Estimates for ideal, clean interfaces

Compound & Theory & Remark & Work of separation [J/m²] \\
\hline
tetragonal copper indium diselenide (110) with a cubic lead titanate (100) overlayer & ML-estimated r²SCAN+rVV10 & - & 0.72 \\
orthorhombic disilicon dinitride oxide (100) with a monoclinic niobium ditelluride (10$\bar{1}$) overlayer & ML-estimated r²SCAN+rVV10 & this method failed a lab check: work of separation & 0.98 \\
zircon-type gadolinium vanadate (100) with a cubic HfRu (110) overlayer & ML-estimated r²SCAN+rVV10 & this method failed a lab check: work of separation & 2.01 \\
rhombohedral trinickel diselenide (10$\bar{1}$1) with an α-MoGe$_2$ (001) overlayer & ML-estimated r²SCAN+rVV10 & - & 1.87 \\
I4/mmm CaO2(001) on Pnma SrZnO2(101) & ML-estimated r²SCAN+rVV10 & - & 0.95 \\
Pnnm Zr2Se(010) on Pm-3n Nb3Te(111) & ML-estimated r²SCAN+rVV10 & - & 3.18 \\
bcc niobium (100) with a hexagonal zinc (0001) overlayer & ML-estimated r²SCAN+rVV10 & - & 3.1 \\
λ-LaBO$_3$ (011) with a zircon-type terbium phosphate (110) overlayer & ML-estimated r²SCAN+rVV10 & - & 0.92 \\
I-42d AgGaTe2(110) on P213 FeSi(110) & ML-estimated r²SCAN+rVV10 & - & 1.79 \\
interface between beryllium (0001) and ditantalum silicide (112) (CuAl2 structure) & ML-estimated r²SCAN+rVV10 & this method has passed no lab check, and failed one on pairs that react & 3.35 \\
Fm-3m Rh2P(111) on P6/mmm CoSn(0001) & ML-estimated r²SCAN+rVV10 & - & 2.9 \\
Sr(111) on TaSi2(10−11) (C40 structure) & ML-estimated r²SCAN+rVV10 & this method has passed no lab check, and failed one on pairs that react & 1.98 \\
cubic HoTl (100) with a tetragonal iron platinum (100) overlayer & ML-estimated r²SCAN+rVV10 & - & 4.38 \\
hexagonal nickel antimonide (10$\bar{1}$0) with a γ′-Cu$_3$Al (001) overlayer & ML-estimated r²SCAN+rVV10 & - & 1.6 \\
body-centered tetragonal indium (001) with a B2 HoMg (110) overlayer & ML-estimated r²SCAN+rVV10 & - & 1.98 \\
trigonal SrMg$_2$Sb$_2$ (0001) with a NaCl-type sodium hydride (100) overlayer & ML-estimated r²SCAN+rVV10 & - & 0.56 \\